# Learned estimates of DFT results for possibly hypothetical materials (not calculations)

Calculations on Ga3Cr4TiO12 (space group I422) with ML-r2SCAN yield a K0 of 211 GPa.
Calculations on Cu2Ag2Ge3I12 (space group C2/m) with ML-r²SCAN+rVV10 yield a K0 of 19 GPa.